Surrogate-model predictions

disilicon dinitride oxide [Cmc21], La–H defect pair (La_{Si}–H_{i})
functional: surrogate hybrid DFT (HSE06)
binding energy E_b (E_F at the VBM, positive if bound): 0.43 eV

4H-SiC [P63mc], F on C's site next to N on Si's site
functional: ML-estimated hybrid DFT (HSE06)
binding energy E_b ((F_{C}–N_{Si})^• formed from F_{C}^• + N_{Si}^×, positive if bound): 2.67 eV

monoclinic gallium oxide, Ta–N defect pair (Ta_{Ga}–N_{i})
functional: ML-hybrid DFT (HSE06)
binding energy E_b ((Ta_{Ga}–N_{i})^••• formed from Ta_{Ga}^•• + N_{i}^•, positive if bound): -0.74 eV

monoclinic hafnium oxide [P21/c], Ti–Mn defect pair (Ti_{Hf}–Mn_{i})
functional: ML-estimated hybrid DFT (HSE06)
binding energy E_b ((Ti_{Hf}–Mn_{i})^• formed from Ti_{Hf}^× + Mn_{i}^•, positive if bound): 0.63 eV

rutile SnO2 [P42/mnm], Sb on Sn's site next to Y on Sn's site
functional: ML-hybrid DFT (HSE06)
binding energy E_b (neutral pair from neutral constituents, positive if bound): 2.71 eV

ordered Hf0.5Zr0.5O2 [Pc], Li–Y defect pair (Li_{Hf}–Y_{Zr}), an ordered alloy
functional: surrogate hybrid DFT (HSE06)
binding energy E_b ((Li_{Hf}–Y_{Zr})^× formed from Li_{Hf}^• + Y_{Zr}′, positive if bound): 1.14 eV

beta-silicon nitride, Sr–H defect pair (Sr_{Si}–H_{i})
functional: estimated hybrid DFT (HSE06)
binding energy E_b ((Sr_{Si}–H_{i})′′′ formed from Sr_{Si}′′ + H_{i}′, positive if bound): -0.66 eV

diamond cubic silicon, Pd–N defect pair (Pd_{Si}–N_{i})
functional: ML-estimated hybrid DFT (HSE06)
binding energy E_b (neutral pair from neutral constituents, positive if bound): 1.4 eV

molybdenite (molybdenum disulfide) [P63/mmc], Sr–W defect pair (Sr_{Mo}–W_{Mo})
functional: ML-estimated hybrid DFT (HSE06)
binding energy E_b (neutral pair from neutral constituents, positive if bound): 0.12 eV

theta-alumina [C2/m], Fe–H defect pair (Fe_{i}–H_{i})
functional: ML-estimated hybrid DFT (HSE06)
binding energy E_b (neutral pair from neutral constituents, positive if bound): 2.39 eV

zinc blende Si0.5Ge0.5, B–P defect pair (B_{Si}–P_{Ge}), an ordered alloy
functional: estimated hybrid DFT (HSE06)
binding energy E_b ((B_{Si}–P_{Ge})^× formed from B_{Si}′ + P_{Ge}^•, positive if bound): 0.3 eV

cuprite (cuprous oxide), Ta–Li defect pair (Ta_{Cu}–Li_{i})
functional: ML-hybrid DFT (HSE06)
binding energy E_b ((Ta_{Cu}–Li_{i})^× formed from Ta_{Cu}^× + Li_{i}^×, positive if bound): 0.31 eV

m-zirconia, Be–O defect pair (Be_{Zr}–O_{i})
functional: ML-predicted hybrid DFT (HSE06)
binding energy E_b ((Be_{Zr}–O_{i})′′ formed from Be_{Zr}′′ + O_{i}^×, positive if bound): 0.76 eV

α-quartz silica, Cu–O defect pair (Cu_{i}–O_{i})
functional: estimated hybrid DFT (HSE06)
binding energy E_b ((Cu_{i}–O_{i})^•• formed from Cu_{i}^•• + O_{i}^×, positive if bound): 0.51 eV

rutile titanium dioxide, Sb–N defect pair (Sb_{Ti}–N_{i})
functional: ML-estimated hybrid DFT (HSE06)
binding energy E_b ((Sb_{Ti}–N_{i})^× formed from Sb_{Ti}^• + N_{i}′, positive if bound): 0.06 eV

ZB gallium arsenide, As–P defect pair (As_{Ga}–P_{As})
functional: estimated hybrid DFT (HSE06)
binding energy E_b ((As_{Ga}–P_{As})^•• formed from As_{Ga}^•• + P_{As}^×, positive if bound): -0.12 eV

cubic boron nitride, Mn–vacancy defect pair (Mn_{B}–V_{B})
functional: ML-hybrid DFT (HSE06)
binding energy E_b (neutral pair from neutral constituents, positive if bound): 2.42 eV

bixbyite In2O3 [Ia-3], Al on In's site next to interstitial Be
functional: estimated hybrid DFT (HSE06)
binding energy E_b ((Al_{In}–Be_{i})^•• formed from Al_{In}^× + Be_{i}^••, positive if bound): 0.43 eV

wurtzite beryllium oxide, N–Na defect pair (N_{O}–Na_{i})
functional: ML-hybrid DFT (HSE06)
binding energy E_b (E_F at the CBM, positive if bound): -0.14 eV

2H-tungsten disulfide, N–Co defect pair (N_{S}–Co_{i})
functional: estimated hybrid DFT (HSE06)
binding energy E_b (neutral pair from neutral constituents, positive if bound): 1.9 eV

rhombohedral lanthanum aluminate [R-3c], Mo–C defect pair (Mo_{Al}–C_{i})
functional: ML-estimated hybrid DFT (HSE06)
binding energy E_b ((Mo_{Al}–C_{i})′ formed from Mo_{Al}^× + C_{i}′, positive if bound): 1.37 eV

wurtzite zinc oxide [P63mc], Si–Li defect pair (Si_{Zn}–Li_{i})
functional: ML-predicted hybrid DFT (HSE06)
binding energy E_b (E_F at midgap, positive if bound): -1.03 eV

zinc blende gallium phosphide [F-43m], Na–S defect pair (Na_{Ga}–S_{P})
functional: ML-predicted hybrid DFT (HSE06)
binding energy E_b ((Na_{Ga}–S_{P})′ formed from Na_{Ga}′′ + S_{P}^•, positive if bound): 1.3 eV

wurtzite GaN [P63mc], K on Ga's site next to O on N's site
functional: ML-predicted hybrid DFT (HSE06)
binding energy E_b ((K_{Ga}–O_{N})^• formed from K_{Ga}^× + O_{N}^•, positive if bound): 1.21 eV